Calculated results with some random noise added

Crystal; Space group; Case; Functional; Remark; Result
orthorhombic NiSi; -; diffusion of interstitial hydrogen; approximate r2SCAN; -; [0 1 0] migration barrier 0.52 eV
bixbyite Sc₂O₃; -; diffusion of interstitial manganese, 3+ charge state, unpaired electrons: 4; approximate r2SCAN; -; E_mig for 3D diffusion 0.93 eV
zinc-blende BN; -; diffusion of interstitial cobalt, 1+ charge state, unpaired electrons: 2; approximate HSE06; -; E_mig for 3D diffusion 1.53 eV
hexagonal La₂O₃; -; diffusion of interstitial hydrogen, 1+ charge state; approximate r2SCAN; -; (0 0 1) in-plane migration barrier 0.26 eV
ZnTe; -; diffusion of interstitial fluorine, 1- charge state; approximate HSE06; -; E_mig for 3D diffusion 0.81 eV
corundum Al₂O₃; -; diffusion of interstitial tin, neutral charge state; approximate r2SCAN; In r2SCAN a form with the displaced host atom further from the guest, or the host further rearranged, lies up to 0.4 eV below the lowest compact form; E_mig for 3D diffusion 1.32 eV
zinc-blende BAs; -; diffusion of interstitial lithium, 1+ charge state; approximate r2SCAN; -; E_mig for 3D diffusion 1.37 eV
GaSb; -; diffusion of interstitial hafnium, 2+ charge state, unpaired electrons: 2; approximate r2SCAN; If the spin changes on the way, to 0 unpaired electrons, the barrier in r2SCAN could be as low as 1.38 eV; E_mig for 3D diffusion 1.48 eV
fluorite-type CoSi₂; -; V_Co-mediated Ru_Co diffusion; approximate r2SCAN; -; E_mig for 3D diffusion 2.39 eV
4H-SiC; -; V_C-mediated B_C diffusion, 1- charge state; approximate HSE06; -; (0 0 1) in-plane migration barrier 4.27 eV
MgO; Fm-3m; Ge migration by the interstitial mechanism, rock-salt, charge +2; approximate HSE06; -; E_mig for 3D diffusion 2 eV
β-Si₃N₄; -; diffusion of interstitial platinum, neutral charge state; approximate r2SCAN; -; [0 0 1] migration barrier 0.25 eV
α-quartz GeO₂; -; diffusion of interstitial magnesium, 2+ charge state; approximate r2SCAN; -; [0 0 1] migration barrier 0.51 eV
GaP; F-43m; Mg migration by the vacancy mechanism, zinc-blende, on Ga's site, paired with a vacancy of Ga, charge -4; approximate r2SCAN; "The guest and the vacancy have formal charges of one sign, so they may repel, and be kept together only by the definition; In r2SCAN a form with the empty site further from the guest, or the host further rearranged, lies up to 0.3 eV below the lowest compact form; The r2SCAN search in 216 sites also met a path whose top is at only about 1.8 eV"; E_mig for 3D diffusion 2.35 eV
rhombohedral LiTaO₃; -; diffusion of interstitial hydrogen, 1+ charge state; approximate r2SCAN; -; [1 1̄ 1̄] migration barrier 0.7 eV
Ga2O3; C2/m; W migration by the interstitial mechanism, β-phase, charge +6; approximate r2SCAN; "r2SCAN's barrier changed by +0.30 eV from the smaller supercell to the larger, so it may not be converged in the cell's size; The r2SCAN search in 90 sites also met a path whose top is at only about 1.7 eV"; [0 1 0] migration barrier 2.31 eV
hcp Ti; -; V_Ti-mediated Ag_Ti diffusion; approximate r2SCAN; -; (0 0 1) in-plane migration barrier 0.66 eV
YOF; R-3m; Si migration by the interstitial mechanism, rhombohedral, charge +4; approximate HSE06; "In r2SCAN a form with the displaced host atom further from the guest, or the host further rearranged, lies up to 0.3 eV below the lowest compact form; In r2SCAN the search met a form with two or more host atoms on other elements' sites, 2.6 eV under the path's top; The r2SCAN search in 96 sites also met a path whose top is at only about 1.6 eV; The lowest form's or the saddle's largest moves, in the smaller cell and then in HSE06, add up to over 0.8 Å, so HSE06's value is less sure"; (0 0 1) in-plane migration barrier 2.37 eV
monoclinic ZrO₂; -; diffusion of interstitial indium, 3+ charge state; approximate r2SCAN; -; (1̄ 0 2) in-plane migration barrier 2.38 eV
wurtzite BeO; -; diffusion of interstitial nitrogen, 1- charge state; approximate r2SCAN; -; E_mig for 3D diffusion 1.63 eV
ordered crystalline InGaZnO₄; -; diffusion of interstitial hydrogen, 1+ charge state; approximate r2SCAN; -; [0 1 0] migration barrier 0.38 eV
Ge; -; diffusion of interstitial cobalt, 1+ charge state, unpaired electrons: 2; approximate r2SCAN; The search reached its limit of time before it had tried every likely hop, so a lower path is likelier than usual; E_mig for 3D diffusion 0.24 eV
ZnSe; -; diffusion of interstitial platinum, neutral charge state; approximate r2SCAN; -; E_mig for 3D diffusion 1.11 eV
zinc-blende ZnS; -; V_S-mediated N_S diffusion, 1- charge state; approximate r2SCAN; The lowest form's or the saddle's largest moves, in the smaller cell and then in HSE06, add up to over 0.8 Å, so HSE06's value is less sure; E_mig for 3D diffusion 2.75 eV
GaAs; -; diffusion of interstitial manganese, 1+ charge state, unpaired electrons: 4; approximate r2SCAN; -; E_mig for 3D diffusion 0.18 eV
garnet Y₃Al₅O₁₂; -; diffusion of interstitial palladium, 2+ charge state; approximate HSE06; -; E_mig for 3D diffusion 0.4 eV
bixbyite In₂O₃; -; diffusion of interstitial cobalt, 2+ charge state, unpaired electrons: 3; approximate r2SCAN; -; E_mig for 3D diffusion 0.88 eV
AlAs; F-43m; Sb migration by the vacancy mechanism, zinc-blende, on As's site, paired with a vacancy of As, charge +1; approximate HSE06; The lowest form's or the saddle's largest moves, in the smaller cell and then in HSE06, add up to over 0.8 Å, so HSE06's value is less sure; E_mig for 3D diffusion 3.5 eV
zircon-type HfSiO₄; -; V_O-mediated S_O diffusion, 2+ charge state; approximate HSE06; -; E_mig for 3D diffusion 3.16 eV
ordered zinc-blende SiGe; -; diffusion of interstitial bromine, 1- charge state; approximate r2SCAN; -; E_mig for 3D diffusion 1.64 eV
bulk 2H-WS₂; -; diffusion of interstitial bromine, 1+ charge state; approximate r2SCAN; -; (0 0 1) in-plane migration barrier 0.75 eV
CdTe; -; V_Te-mediated Cl_Te diffusion, 3+ charge state; approximate r2SCAN; "The guest and the vacancy have formal charges of one sign, so they may repel, and be kept together only by the definition; The lowest form's or the saddle's largest moves, in the smaller cell and then in HSE06, add up to over 0.8 Å, so HSE06's value is less sure"; E_mig for 3D diffusion 0.7 eV